Surrogate-model predictions

compound  symmetry  system  method  migration barrier [eV]
SnO₂ (tin dioxide)  P4₂/mnm  interstitial tantalum (Taᵢ) diffusion, rutile, doubly positive  ML-DFT (r2SCAN)  1.49